an ML model of a dielectric-dependent hybrid with spin–orbit coupling predicts that the interface of β-Al$_{0.25}$In$_{0.25}$Ga$_{1.5}$O$_3$ with β-Al$_{1.5}$In$_{0.25}$Ga$_{0.25}$O$_3$ on a (−201) β-Al$_{1.5}$Ga$_{0.5}$O$_3$ substrate (remark: this method failed a lab check) has a valence-band offset (first layer minus the second layer) of 0.31 eV. an ML model of a dielectric-dependent hybrid with spin–orbit coupling gives KNb0.5Sb0.5O3/PbHf0.75Ti0.25O3 on Ba0.5Pb0.5SnO3(001) (remark: this method failed a lab check) a valence-band offset (first layer minus the second layer) of -1.01 eV. an ML model of a dielectric-dependent hybrid with spin–orbit coupling gives the interface of PbTiO$_3$ with SrHf$_{0.75}$Ti$_{0.25}$O$_3$ on a (001) PbTiO$_3$ substrate (remark: this method failed a lab check) a valence-band offset (first layer minus the second layer) of 1.40 eV. an ML model of a dielectric-dependent hybrid with spin–orbit coupling gives the interface of β-Al$_{0.75}$In$_{0.5}$Ga$_{0.75}$O$_3$ with β-Al$_{0.25}$In$_{0.25}$Ga$_{1.5}$O$_3$ on a (001) β-Al$_{0.75}$Ga$_{1.25}$O$_3$ substrate (remark: this method failed a lab check) a valence-band offset (first layer minus the second layer) of 0.12 eV. an ML model of a dielectric-dependent hybrid with spin–orbit coupling predicts that the interface of Y$_{0.5}$Bi$_{0.5}$LuO$_3$ with BaHf$_{0.75}$Ti$_{0.25}$O$_3$ on a (001) Ba$_{0.5}$Pb$_{0.5}$Hf$_{0.75}$Ti$_{0.25}$O$_3$ substrate (remark: this method failed a lab check) has a valence-band offset (first layer minus the second layer) of 1.21 eV. an ML model of a dielectric-dependent hybrid with spin–orbit coupling predicts that the interface of K$_{0.5}$Na$_{0.5}$SbO$_3$ with PbZr$_{0.25}$Ge$_{0.75}$O$_3$ on a (001) KTa$_{0.25}$Nb$_{0.75}$O$_3$ substrate (remark: this method failed a lab check) has a valence-band offset (first layer minus the second layer) of -1.29 eV. an ML model of a dielectric-dependent hybrid with spin–orbit coupling predicts that the interface of β-(Al$_{0.625}$Ga$_{0.375}$)$_2$O$_3$ with β-Al$_{1.25}$In$_{0.25}$Ga$_{0.5}$O$_3$ on a (001) β-Al$_{1.5}$Ga$_{0.5}$O$_3$ substrate (remark: this method failed a lab check) has a valence-band offset (first layer minus the second layer) of -0.08 eV. an ML model of a dielectric-dependent hybrid with spin–orbit coupling gives the interface of LaScO$_3$ with AgNbO$_3$ on a (001) LaLuO$_3$ substrate (remark: this method failed a lab check) a valence-band offset (first layer minus the second layer) of -0.79 eV. an ML model of a dielectric-dependent hybrid with spin–orbit coupling predicts that K0.5Na0.5Ta0.75Nb0.25O3/BaTiO3 on La0.5Y0.5Ga0.25Sc0.75O3(001) (remark: this method failed a lab check) has a valence-band offset (first layer minus the second layer) of -0.36 eV. an ML model of a dielectric-dependent hybrid with spin–orbit coupling predicts that the interface of β-Al$_{1.25}$In$_{0.5}$Ga$_{0.25}$O$_3$ with β-Al$_{0.5}$In$_{0.25}$Ga$_{1.25}$O$_3$ on a (001) β-Al$_{0.25}$Ga$_{1.75}$O$_3$ substrate (remark: this method failed a lab check) has a valence-band offset (first layer minus the second layer) of -0.16 eV. an ML model of a dielectric-dependent hybrid with spin–orbit coupling predicts that the interface of NaTa$_{0.75}$Sb$_{0.25}$O$_3$ with La$_{0.5}$Y$_{0.5}$Ga$_{0.5}$Sc$_{0.5}$O$_3$ on a (001) NdScO$_3$ substrate (remark: this method failed a lab check) has a valence-band offset (first layer minus the second layer) of -0.17 eV. an ML model of a dielectric-dependent hybrid with spin–orbit coupling predicts that the interface of β-Al$_{0.75}$In$_{0.25}$GaO$_3$ with β-(Al$_{0.75}$Ga$_{0.25}$)$_2$O$_3$ on a (001) β-Ga$_2$O$_3$ substrate (remark: this method failed a lab check) has a valence-band offset (first layer minus the second layer) of 0.25 eV. an ML model of a dielectric-dependent hybrid with spin–orbit coupling gives PbZr0.5Ti0.5O3/LaScO3 on YLuO3(001) (remark: this method failed a lab check) a valence-band offset (first layer minus the second layer) of 0.91 eV. an ML model of a dielectric-dependent hybrid with spin–orbit coupling gives BaZrO3/BiGa0.5Lu0.5O3 on BaZrO3(001) (remark: this method failed a lab check) a valence-band offset (first layer minus the second layer) of -0.94 eV. an ML model of a dielectric-dependent hybrid with spin–orbit coupling gives the interface of Sr$_{0.5}$Pb$_{0.5}$Hf$_{0.75}$Sn$_{0.25}$O$_3$ with Sr$_{0.5}$Pb$_{0.5}$SnO$_3$ on a (001) SrSnO$_3$ substrate (remark: this method failed a lab check) a valence-band offset (first layer minus the second layer) of 0.28 eV. an ML model of a dielectric-dependent hybrid with spin–orbit coupling predicts that BaSnO3/LaSc0.25Y0.75O3 on PbHfO3(001) (remark: this method failed a lab check) has a valence-band offset (first layer minus the second layer) of -0.52 eV. an ML model of a dielectric-dependent hybrid with spin–orbit coupling gives the interface of NaTaO$_3$ with K$_{0.5}$Ag$_{0.5}$TaO$_3$ on a (001) AgTaO$_3$ substrate (remark: this method failed a lab check) a valence-band offset (first layer minus the second layer) of -0.48 eV. an ML model of a dielectric-dependent hybrid with spin–orbit coupling predicts that β-Al0.75In0.5Ga0.75O3/β-Al1.25In0.25Ga0.5O3 on β-In0.25Ga1.75O3(010) (remark: this method failed a lab check) has a valence-band offset (first layer minus the second layer) of 0.15 eV. an ML model of a dielectric-dependent hybrid with spin–orbit coupling gives the interface of BaTiO$_3$ with SrHfO$_3$ on a (001) AgNbO$_3$ substrate (remark: this method failed a lab check) a valence-band offset (first layer minus the second layer) of 0.80 eV. an ML model of a dielectric-dependent hybrid with spin–orbit coupling gives the interface of LaInO$_3$ with La$_{0.5}$Bi$_{0.5}$InO$_3$ on a (001) GdScO$_3$ substrate (remark: this method failed a lab check) a valence-band offset (first layer minus the second layer) of -0.51 eV. an ML model of a dielectric-dependent hybrid with spin–orbit coupling predicts that BaTiO3/LaScO3 on KTaO3(001) (remark: this method failed a lab check) has a valence-band offset (first layer minus the second layer) of 0.23 eV. an ML model of a dielectric-dependent hybrid with spin–orbit coupling gives the interface of SrSnO$_3$ with SrGeO$_3$ on a (001) NaTaO$_3$ substrate (remark: this method failed a lab check) a valence-band offset (first layer minus the second layer) of -0.77 eV. an ML model of a dielectric-dependent hybrid with spin–orbit coupling gives PbHfO3/PbTiO3 on PrScO3(001) (remark: this method failed a lab check) a valence-band offset (first layer minus the second layer) of -0.23 eV. an ML model of a dielectric-dependent hybrid with spin–orbit coupling gives the interface of KNbO$_3$ with SrZr$_{0.5}$Ti$_{0.5}$O$_3$ on a (001) BaTiO$_3$ substrate (remark: this method failed a lab check) a valence-band offset (first layer minus the second layer) of 0.27 eV. an ML model of a dielectric-dependent hybrid with spin–orbit coupling predicts that SrHf0.5Ti0.5O3/CaSnO3 on GdScO3(001) (remark: this method failed a lab check) has a valence-band offset (first layer minus the second layer) of 0.60 eV. an ML model of a dielectric-dependent hybrid with spin–orbit coupling gives the interface of YScO$_3$ with AgTaO$_3$ on a (001) SrTiO$_3$ substrate (remark: this method failed a lab check) a valence-band offset (first layer minus the second layer) of -0.69 eV. an ML model of a dielectric-dependent hybrid with spin–orbit coupling gives the interface of LaScO$_3$ with La$_{0.5}$Bi$_{0.5}$ScO$_3$ on a (001) KTaO$_3$ substrate (remark: this method failed a lab check) a valence-band offset (first layer minus the second layer) of -0.87 eV. an ML model of a dielectric-dependent hybrid with spin–orbit coupling predicts that the interface of β-(Al$_{0.125}$Ga$_{0.875}$)$_2$O$_3$ with β-Ga$_2$O$_3$ on a (010) β-Al$_{0.5}$In$_{0.5}$GaO$_3$ substrate (remark: this method failed a lab check) has a valence-band offset (first layer minus the second layer) of 0.03 eV. an ML model of a dielectric-dependent hybrid with spin–orbit coupling gives the interface of β-(Al$_{0.25}$Ga$_{0.75}$)$_2$O$_3$ with β-Al$_{1.25}$In$_{0.25}$Ga$_{0.5}$O$_3$ on a (010) β-Al$_{0.25}$In$_{0.5}$Ga$_{1.25}$O$_3$ substrate (remark: this method failed a lab check) a valence-band offset (first layer minus the second layer) of 0.24 eV. an ML model of a dielectric-dependent hybrid with spin–orbit coupling gives β-Al1.25Ga0.75O3/β-Al0.25In0.25Ga1.5O3 on β-Al0.5Ga1.5O3(010) (remark: this method failed a lab check) a valence-band offset (first layer minus the second layer) of -0.10 eV. an ML model of a dielectric-dependent hybrid with spin–orbit coupling gives the interface of KTa$_{0.5}$Nb$_{0.5}$O$_3$ with PbSnO$_3$ on a (001) BaSn$_{0.25}$Ti$_{0.75}$O$_3$ substrate (remark: this method failed a lab check) a valence-band offset (first layer minus the second layer) of -0.46 eV. an ML model of a dielectric-dependent hybrid with spin–orbit coupling predicts that La0.5Y0.5Al0.75In0.25O3/LaScO3 on Y0.5Bi0.5Sc0.5Lu0.5O3(001) (remark: this method failed a lab check) has a valence-band offset (first layer minus the second layer) of -0.16 eV.